Machine-learning estimates, not calculations

orthorhombic scandium(III) sulfide (001) with a cubic rubidium sulfide (110) overlayer by estimated r2SCAN+rVV10 -> separation work 0.78 J/m²
P42/mnm MoO2(101) on F-43m CuBr(110) by estimated r2SCAN+rVV10 (remark: this method failed a lab check: work of separation) -> separation work 0.52 J/m²
cubic cesium lead fluoride (100) with an α-Co2Si(101) overlayer by estimated r2SCAN+rVV10 (remark: this method failed a lab check: work of separation) -> separation work 1.01 J/m²
tetragonal strontium orthotitanate (001) with a tantalum nitride (10-11) [P-6m2] overlayer by estimated r2SCAN+rVV10 (remark: this method failed a lab check: work of separation) -> separation work 2.61 J/m²
Fm-3m MgO(100) on P43212 Y2Ge2O7(001) by estimated r2SCAN+rVV10 -> separation work 1.07 J/m²
trigonal Zr5Te6(10-11) with a hexagonal nickel arsenide (10-11) overlayer by estimated r2SCAN+rVV10 -> separation work 1.32 J/m²
orthorhombic YGe(010) with a cubic LaNi2(111) overlayer by estimated r2SCAN+rVV10 -> separation work 2.01 J/m²
P63/mmc Hf2S(10-10) on Imma Ca3GeO(110) by estimated r2SCAN+rVV10 (remark: this method failed a lab check: work of separation) -> separation work 1.86 J/m²
orthorhombic iron diselenide (101) with a tetragonal Rb2HgO2(001) overlayer by estimated r2SCAN+rVV10 -> separation work 0.26 J/m²
I4/mcm Cr5B3(001) on Pm-3m HoHg(100) by estimated r2SCAN+rVV10 -> separation work 4.29 J/m²
C2/m NbSb2(20-1) on Fm-3m Pd(110) by estimated r2SCAN+rVV10 -> separation work 2.96 J/m²
La(001) on TaN(10−10) (tungsten carbide structure) by estimated r2SCAN+rVV10 (remark: this method has passed no lab check, and failed one on pairs that react) -> ideal work of separation (W_sep) 2.6 J/m²
cubic carbon(111) with a hexagonal ZrNi3(10-10) overlayer by estimated r2SCAN+rVV10 (remark: this method failed a lab check: work of separation) -> separation work 4.94 J/m²
Fm-3m LuS(100) on Fm-3m Pb(100) by estimated r2SCAN+rVV10 -> separation work 0.94 J/m²
cubic ZrIr3(111) with a WC-type zirconium monotelluride (10-11) overlayer by estimated r2SCAN+rVV10 -> separation work 3.79 J/m²
Pnma Cr3C2(101) on P63/mmc Nb2GaC(0001) by estimated r2SCAN+rVV10 -> separation work 5.21 J/m²